Task: estimate the ML-HSE06 result for amorphous Al0.56La0.27Ta0.09Si0.08O1.63 (remark: a learned potential made the glass).
Answer: estimated band gap including tail states 5.40 eV

Q: What does ML-r²SCAN give for the HfO2/Nb3Ca interface (remark: a learned potential made the glass; this method failed a lab check)?
A: The Φ_m,eff is 3.26 eV.